# Learned estimates of DFT results for known or invented materials (not first-principles results)

ML-r2SCAN meta-GGA gives a neutral Zn vacancy in Zn35VO36 [P3m1] (Zn-rich) a formation energy of 1.6 eV.
ML-r2SCAN meta-GGA predicts that amorphous Ge0.68Al0.32O1.27N0.38 (remark: a learned potential made the glass) has an estimated gap with tail states of 2.9 eV.
ML-r2SCAN meta-GGA predicts that the dilute limit of Ru doping in fcc Pd has a heat of solution from its element of 0.5 eV.
ML-r2SCAN meta-GGA gives Ga2AlSbAs2 [Pm] an estimated band gap of 0.9 eV.
ML-HSE06 hybrid DFT gives Se17H12Mg2 [P-1] an estimated band gap of 2.4 eV.
ML-r2SCAN meta-GGA predicts that Re3CuC [Cmcm] has a formation energy of 0.1 eV/atom.
ML-r2SCAN+rVV10 with HSE06 band edges gives Zn(0001)/ZnGa2O4(001) an electron barrier of 0.8 eV.
ML-r2SCAN meta-GGA gives amorphous SiO2/HfO2 with a mixed-oxide dipole layer (75% In, 25% Gd) (remark: a learned potential made the glass; this method failed a lab check; the HfO2 is largely crystalline) a threshold shift of -0.22 V.
ML-HSE06 hybrid DFT gives the (111) surface of NbGaBa2O6 [Fm-3m] (from the bulk band edges) an ionization potential of 5.5 eV.
ML-HSE06 hybrid DFT gives the (001) surface of Ca2Sb2O7 [C2/m] (from the bulk band edges) an ionization potential of 8.4 eV.
ML-r2SCAN meta-GGA gives Ga2Os2Th2La [Immm] a plasma frequency of 3.2 eV.
ML-HSE06 hybrid DFT predicts that amorphous Si45La32Ti23 oxynitride with 15% N (remark: a learned potential made the glass) has an estimated gap with tail states of 3.8 eV.